Neural-network predictions:

We ran ML-GW (G₀W₀@r²SCAN) on NbVBi6O14 (P-1) and found that its estimated E_g is 3.84 eV. We ran ML-r²SCAN+U on GdF3 (R-3c) (300 K) and found that its lattice thermal conductivity without isotope scattering is 2.21 W m⁻¹ K⁻¹. We ran ML-r²SCAN on Ca2Ti3AlP3Au12 (I-4m2) and found that its plasma frequency is 2.45 eV. We ran ML-HSE on Gd2CaZrO6 (Ibca) and found that its formation energy from the elements is -3.48 eV/atom.